{"formula": "Mo(110)–arsenene monolayer interface", "xc": "ML-r2SCAN+rVV10", "work per unit area to rigidly separate the interface [J/m2]": 2.06}
{"formula": "Tl(0001)–HfS2 monolayer interface", "xc": "ML-r2SCAN+rVV10", "work per unit area to rigidly separate the interface [J/m2]": 0.56}
{"formula": "Mg(0001)–MoSe2 monolayer interface", "xc": "ML-r2SCAN+rVV10", "work per unit area to rigidly separate the interface [J/m2]": 0.50}
{"formula": "Cu(111)–PtS2 monolayer interface", "xc": "ML-r2SCAN+rVV10", "work per unit area to rigidly separate the interface [J/m2]": 1.34}
{"formula": "PtTe2–WSi2N4 monolayer interface", "xc": "ML-r2SCAN+rVV10", "work per unit area to rigidly separate the interface [J/m2]": 0.28}
{"formula": "TaSe2–SnSe2 monolayer interface", "xc": "ML-r2SCAN+rVV10", "work per unit area to rigidly separate the interface [J/m2]": 0.24}
{"formula": "IrO2(110)–Bi2Se3 monolayer interface", "xc": "ML-r2SCAN+rVV10", "work per unit area to rigidly separate the interface [J/m2]": 1.09}
{"formula": "monolayer HfS2 on HfTe2", "xc": "ML-r2SCAN+rVV10", "work per unit area to rigidly separate the interface [J/m2]": 0.22}
{"formula": "RuAl(110)–SnS2 monolayer interface", "xc": "ML-r2SCAN+rVV10", "work per unit area to rigidly separate the interface [J/m2]": 5.86}
{"formula": "monolayer HfS2 on Co(10-10)", "xc": "ML-r2SCAN+rVV10", "work per unit area to rigidly separate the interface [J/m2]": 1.44}
{"formula": "monolayer MoTe2 on VTe2", "xc": "ML-r2SCAN+rVV10", "work per unit area to rigidly separate the interface [J/m2]": 0.31}
{"formula": "Hf(0001)–ZrSe2 monolayer interface", "xc": "ML-r2SCAN+rVV10", "work per unit area to rigidly separate the interface [J/m2]": 2.40}
{"formula": "ZrC(100)–GaS monolayer interface", "xc": "ML-r2SCAN+rVV10", "work per unit area to rigidly separate the interface [J/m2]": 0.50}
{"formula": "monolayer SnSe on TaC(100)", "xc": "ML-r2SCAN+rVV10", "work per unit area to rigidly separate the interface [J/m2]": 0.85}
{"formula": "monolayer BiOBr on Pd(111)", "xc": "ML-r2SCAN+rVV10", "work per unit area to rigidly separate the interface [J/m2]": 0.65}
{"formula": "Td-WTe2–ZrNCl monolayer interface", "xc": "ML-r2SCAN+rVV10", "work per unit area to rigidly separate the interface [J/m2]": 0.22}
{"formula": "Bi(01-12)–WS2 monolayer interface", "xc": "ML-r2SCAN+rVV10", "work per unit area to rigidly separate the interface [J/m2]": 0.34}
{"formula": "ZrSiS–MoSi2N4 monolayer interface", "xc": "ML-r2SCAN+rVV10", "work per unit area to rigidly separate the interface [J/m2]": 0.32}
{"formula": "CuZn(110)–SnO monolayer interface", "xc": "ML-r2SCAN+rVV10", "work per unit area to rigidly separate the interface [J/m2]": 0.91}
{"formula": "Fe(100)–SnO monolayer interface", "xc": "ML-r2SCAN+rVV10", "work per unit area to rigidly separate the interface [J/m2]": 1.75}
{"formula": "TiC(100)–BiOBr monolayer interface", "xc": "ML-r2SCAN+rVV10", "work per unit area to rigidly separate the interface [J/m2]": 0.33}
{"formula": "Pb(111)–arsenene monolayer interface", "xc": "ML-r2SCAN+rVV10", "work per unit area to rigidly separate the interface [J/m2]": 0.41}
{"formula": "Ir(110)–GeS monolayer interface", "xc": "ML-r2SCAN+rVV10", "work per unit area to rigidly separate the interface [J/m2]": 4.23}
{"formula": "monolayer HfSe2 on Al(111)", "xc": "ML-r2SCAN+rVV10", "work per unit area to rigidly separate the interface [J/m2]": 0.49}